# Surrogate-model predictions (not calculations)

ML-DFT-r2SCAN gives trigonal Hf₄TaZn₂Cu₂Au₂ (#162) an elastic constant C11 of 239 GPa.
ML-DFT-r2SCAN gives tetragonal Ca₁₂VGe₂₄Te₄Pd₆ (#109) an ε″ (interband, 1.25 eV) of 25.7.
ML-r2SCAN+rVV10 gives tetragonal YPtAl (#123) an absorption cross section per particle volume (C_abs/V) for a small sphere immersed in water, 700 to 1350 nm of 6.07 μm²/μm³.
ML-r2SCAN+rVV10 gives the BeTe(110)/AlInAs₂(100) [zincblende (110)] interface an interface dipole potential of -0.07 eV.
ML-DFT-r2SCAN predicts that monoclinic Hf₄ZnC₃Bi (#11) has a visible light transmittance of a 10 nm film of 31.6 %.
ML-DFT-r2SCAN gives Hf2Se (P-3m1) an average volume per atom of 21.0 Å3/atom.
ML-r2SCAN+rVV10 gives Na(110) bonded to LiYF₄(101) an interface distance d_int of 1.81 angstrom.
ML-DFT-r2SCAN gives La3Mg2Ni4 (C2/m) (remark: probably metallic, and in good metals electrons carry most of the heat) a minimum lattice contribution to the thermal conductivity of 0.497 W m⁻¹ K⁻¹.